Neural-network predictions for materials that may not exist (not calculations)

Calculations on CsYGeO4 (space group No. 57) with ML-hybrid DFT (HSE06) yield a predicted electronic band gap of 5.51 eV.

With ML-DFT (r2SCAN), we obtain for amorphous Fe56La44 oxide (remark: a learned potential made the glass) an ε(0) of 19.9.

Calculations on P213 RuSi(100) on I-42d AgGaTe2(110) with ML-r2SCAN+rVV10 with HSE06 band edges yield a valence band step from AgGaTe2 to RuSi of 0.22 eV.

Calculations on Pm-3m ZrIr3(111) on Pa-3 SrN2O6(111) with ML-r2SCAN+rVV10 with HSE06 band edges (remark: this method failed a lab check) yield a Schottky barrier Φ_n of 1.02 eV.

With ML-r2SCAN and r2SCAN+rVV10, we obtain for In9Ga4BiP12 (space group R3) a low-frequency dielectric constant of 13.6.

Calculations on amorphous Si88La12 oxynitride with 5% N with ML-r2SCAN with HSE06's shift (remark: a learned potential made the glass; this method failed a lab check) yield a predicted band gap energy by the Tauc method of 6.23 eV.

With ML-r2SCANh, we obtain for ZnZr2WO8 (space group I-42m) a high-frequency dielectric constant of 4.83.

Calculations on Mn2SnPdPt4O12 (space group Cmmm) with ML-DFT (r2SCAN) yield a low-frequency dielectric constant of 14.5.